# Values estimated by a neural network for known or invented materials (not calculations)

| Compound | Method | Remark | Conduction offset (film less substrate) [eV] |
|---|---|---|---|
| orthorhombic GeS (100) with a cubic C (110) overlayer | ML-r2SCAN+rVV10 with HSE06 band edges | - | 3.0 |
| P4/nmm LaSF(001) on F-43m ZnTe(110) | ML-r2SCAN+rVV10 with HSE06 band edges | - | -1.7 |
| rhombohedral CaSnF6 (11-20) with a scheelite-type ZrGeO4 (001) overlayer | ML-r2SCAN+rVV10 with HSE06 band edges | - | 0.4 |
| cubic BeSe (110) with an orthorhombic SrSi6N8 (010) overlayer | ML-r2SCAN+rVV10 with HSE06 band edges | - | 0.5 |
| rhombohedral Al2O3 (11-23) with a cubic MgSe (100) overlayer | ML-r2SCAN+rVV10 with HSE06 band edges | - | -2.8 |
| cubic SiGe (110) with a trigonal SrMg2N2 (0001) overlayer | ML-r2SCAN+rVV10 with HSE06 band edges | - | 1.1 |
| monoclinic BiO2 (11-1) with a hexagonal BN (0001) overlayer | ML-r2SCAN+rVV10 with HSE06 band edges | - | 3.8 |
| α-CdP2 (010) with a cubic Ar (100) overlayer | ML-r2SCAN+rVV10 with HSE06 band edges | - | 2.2 |
| cubic GaN (100) with a hexagonal CdS (11-20) overlayer | ML-r2SCAN+rVV10 with HSE06 band edges | - | -0.5 |
| Fm-3m NaI(100) on R-3m RbLaS2(0001) | ML-r2SCAN+rVV10 with HSE06 band edges | - | -1.9 |
| rock-salt TbN (100) with a cubic ZnS (100) overlayer | ML-r2SCAN+rVV10 with HSE06 band edges | 4f levels left out | 1.8 |
| β-BeO2H2 (011) with a tetragonal BiOF (001) overlayer | ML-r2SCAN+rVV10 with HSE06 band edges | - | -3.1 |
| C2/c NdNbO4(22-1) on I-42d SiO2(110) | ML-r2SCAN+rVV10 with HSE06 band edges | 4f levels left out | -1.4 |
| palmierite-type Ba3V2O8 (0001) with a cuprite Cu2O (110) overlayer | ML-r2SCAN+rVV10 with HSE06 band edges | - | -0.4 |
| hexagonal MgTe (11-20) with a rhombohedral BaTiO3 (11-20) overlayer, fit 2 | ML-r2SCAN+rVV10 with HSE06 band edges | - | -2.0 |
| tetragonal Rb2HgO2 (101) with a rutile CoF2 (100) overlayer | ML-r2SCAN+rVV10 with HSE06 band edges | - | -1.3 |
| Fd-3m Ge(110) on Fm-3m Cs2TeCl6(110) | ML-r2SCAN+rVV10 with HSE06 band edges | - | 0.1 |
| hexagonal GaN (10-10) with a hexagonal LaSeF (0001) overlayer | ML-r2SCAN+rVV10 with HSE06 band edges | - | -0.2 |
| tetragonal BaMoO4 (001) with an ε-ZnO2H2 (001) overlayer | ML-r2SCAN+rVV10 with HSE06 band edges | - | 0.0 |
| C2/c Nb2O5(100) on I-42d CuInSe2(101), fit 2 | ML-r2SCAN+rVV10 with HSE06 band edges | - | 0.2 |
| cubic SrTiO3 (100) with a cubic PbTe (100) overlayer | ML-r2SCAN+rVV10 with HSE06 band edges | - | -0.4 |
| monoclinic HfO2 (11-1) with an ε-ZnO2H2 (010) overlayer | ML-r2SCAN+rVV10 with HSE06 band edges | - | -1.1 |
| tetragonal CuGaS2 (110) with a hexagonal GaN (10-10) overlayer | ML-r2SCAN+rVV10 with HSE06 band edges | - | 0.1 |
| trigonal HfS2 (0001) with a post-perovskite CaPtO3 (110) overlayer | ML-r2SCAN+rVV10 with HSE06 band edges | - | 1.6 |
| P-4m2 Si3Ge(110) [diamond structure (100)] on I4/mmm Ba2SnO4(001) | ML-r2SCAN+rVV10 with HSE06 band edges | - | -0.1 |
| Fm-3m CaF2(111) on Fd-3m ZnGa2O4(110) | ML-r2SCAN+rVV10 with HSE06 band edges | - | 2.9 |
| hexagonal InS (0001) with a cubic Y3Al5O12 (110) overlayer | ML-r2SCAN+rVV10 with HSE06 band edges | - | 4.0 |
| cubic Si (100) with a cubic BP (110) overlayer | ML-r2SCAN+rVV10 with HSE06 band edges | - | 0.5 |
| P-3m1 SrMg2As2(10-11) on Pa-3 MgSe2(100) | ML-r2SCAN+rVV10 with HSE06 band edges | - | 0.2 |
| trigonal Hf2N2S (0001) with a rhombohedral CaCN2 (01-12) overlayer | ML-r2SCAN+rVV10 with HSE06 band edges | - | 2.1 |
| hexagonal CuAlO2 (10-10) with a tetragonal K2MgH4 (001) overlayer | ML-r2SCAN+rVV10 with HSE06 band edges | - | 2.4 |
| tetragonal CuInSe2 (101) with an orthorhombic AlGaN2 (100) [wurtzite (11-20)] overlayer | ML-r2SCAN+rVV10 with HSE06 band edges | - | 2.3 |